A fitted model's guesses for known or invented materials (not simulated directly).

ML-r2SCAN run on La2Cu2Pb (space group P4/mbm) finished: least unscreened plasma energy over polarisations = 2.91 eV
ML-r2SCAN run on TaCo6Zn5 (space group Cmmm) finished: least unscreened plasma energy over polarisations = 2.17 eV
ML-r2SCAN run on Zr8Ni3Pt (space group C222) finished: least unscreened plasma energy over polarisations = 2.35 eV
ML-r2SCAN run on Sc11Ga5Co6B (space group R-3m, rhombohedral) finished: least unscreened plasma energy over polarisations = 1.55 eV
ML-r2SCAN run on Y4Zn2GaRh (space group R-3m) finished: least unscreened plasma energy over polarisations = 3.32 eV
ML-r2SCAN run on SrZr3N4 (space group P6_3/mmc, hexagonal) finished: least unscreened plasma energy over polarisations = 3.61 eV
ML-r2SCAN run on Cu2ZrPd9 (space group P4/mmm, tetragonal) finished: least unscreened plasma energy over polarisations = 3.57 eV
ML-r2SCAN run on Ti2GaAl3 (space group Cmmm, orthorhombic) finished: least unscreened plasma energy over polarisations = 3.40 eV
ML-r2SCAN run on Ca2Au3AlAs4 (space group P-4m2) finished: least unscreened plasma energy over polarisations = 1.30 eV
ML-r2SCAN run on Ca3In2Ge4 (space group C2/m, monoclinic) finished: least unscreened plasma energy over polarisations = 1.22 eV
ML-r2SCAN run on Co2AgSi6 (space group C2/m) finished: least unscreened plasma energy over polarisations = 2.26 eV
ML-r2SCAN run on La4Au3Sn (space group Pmm2, orthorhombic) finished: least unscreened plasma energy over polarisations = 1.87 eV
ML-r2SCAN run on CaCu8In3 (space group R3m, rhombohedral) finished: least unscreened plasma energy over polarisations = 4.69 eV
ML-r2SCAN run on Sc2Mn4Pt3C5 (space group I4mm) finished: least unscreened plasma energy over polarisations = 1.30 eV
ML-r2SCAN run on Pm3NS2 (space group P-3m1) finished: least unscreened plasma energy over polarisations = 4.48 eV
ML-r2SCAN+rVV10 run on Sr9La3Ni8Rh16 (space group P-1, triclinic) finished: least unscreened plasma energy over polarisations = 1.68 eV
ML-r2SCAN run on Y10Mg3Pd3Rh2 (space group Pm) finished: least unscreened plasma energy over polarisations = 1.66 eV
ML-r2SCAN run on Zr2RhIn2 (space group C2/m, monoclinic) finished: least unscreened plasma energy over polarisations = 2.50 eV
ML-r2SCAN run on Sr2PtIn2 (space group C2/m, monoclinic) finished: least unscreened plasma energy over polarisations = 1.88 eV
ML-r2SCAN run on CuPt2Ga (space group I4/mmm) finished: least unscreened plasma energy over polarisations = 6.34 eV
ML-r2SCAN run on Hf6CrAl2 (space group P-62m, hexagonal) finished: least unscreened plasma energy over polarisations = 1.56 eV
ML-r2SCAN run on MnPd7 (space group Fm-3m, cubic) finished: least unscreened plasma energy over polarisations = 5.59 eV
ML-r2SCAN run on Sc2MgRh (space group P4/mmm, tetragonal) finished: least unscreened plasma energy over polarisations = 3.75 eV
ML-r2SCAN run on TiGe6 (space group R-3m, rhombohedral) finished: least unscreened plasma energy over polarisations = 2.33 eV
ML-r2SCAN run on YZnPd4Ga2 (space group R-3m, rhombohedral) finished: least unscreened plasma energy over polarisations = 4.59 eV
ML-r2SCAN run on PrTi2PdPt2Sn3 (space group Amm2, orthorhombic) finished: least unscreened plasma energy over polarisations = 1.19 eV
ML-r2SCAN run on Ti5VMo4 (space group P4/mmm, tetragonal) finished: least unscreened plasma energy over polarisations = 3.23 eV
ML-r2SCAN run on Sc2CoCu3Ge4 (space group P-4m2, tetragonal) finished: least unscreened plasma energy over polarisations = 2.85 eV
ML-r2SCAN run on TiNb6Rh2 (space group C2/m, monoclinic) finished: least unscreened plasma energy over polarisations = 3.84 eV
ML-r2SCAN run on Sr3Y3Zn4 (space group Amm2) finished: least unscreened plasma energy over polarisations = 1.58 eV
ML-r2SCAN run on Li8NO2 (space group C2/m, monoclinic) finished: least unscreened plasma energy over polarisations = 0.91 eV
ML-r2SCAN run on CaPdAl4 (space group Cmcm) finished: least unscreened plasma energy over polarisations = 3.81 eV